ML-r2SCAN predicts that S14PdBi in P-6m2 has an interband imaginary permittivity ε″ at 1.5 eV of 2.60.
ML-r2SCAN gives Ir4Cu in I4/mmm an interband imaginary permittivity ε″ at 1.5 eV of 48.4.
ML-r2SCAN+rVV10 gives HfSiP in Cmcm an interband imaginary permittivity ε″ at 1.5 eV of 12.6.
ML-r2SCAN gives CaRhSn4 in Cmcm an interband imaginary permittivity ε″ at 1.5 eV of 30.4.
ML-r2SCAN+rVV10 gives Ru2Ir2MgY12 in Pm an interband imaginary permittivity ε″ at 1.5 eV of 22.2.
ML-r2SCAN gives Ba8Al3ZnB4Ir18Rh6 in R-3m an interband imaginary permittivity ε″ at 1.5 eV of 25.7.
ML-r2SCAN gives YNb5Ag2 in P-4m2 an interband imaginary permittivity ε″ at 1.5 eV of 34.6.
ML-r2SCAN gives Mo5Au2Ag2 in P-1 an interband imaginary permittivity ε″ at 1.5 eV of 38.1.
ML-r2SCAN gives Mg5Al3La2 in P-4m2 an interband imaginary permittivity ε″ at 1.5 eV of 31.7.
ML-r2SCAN predicts that AlZn3Ba2 in Cm has an interband imaginary permittivity ε″ at 1.5 eV of 20.9.
ML-r2SCAN predicts that LaOs4B4 in P42/n has an interband imaginary permittivity ε″ at 1.5 eV of 17.3.
ML-r2SCAN gives Sn2Ti2BaO in P4/mmm an interband imaginary permittivity ε″ at 1.5 eV of 16.8.
ML-r2SCAN predicts that Ni2RhSb in P4/mmm has an interband imaginary permittivity ε″ at 1.5 eV of 45.4.
ML-r2SCAN predicts that Ir2Al12Nd3Li3 in Cmcm has an interband imaginary permittivity ε″ at 1.5 eV of 27.2.
ML-r2SCAN predicts that LiAu4 in I4/m has an interband imaginary permittivity ε″ at 1.5 eV of 11.9.
ML-r2SCAN predicts that WCoMg3Y7 in I4/m has an interband imaginary permittivity ε″ at 1.5 eV of 20.8.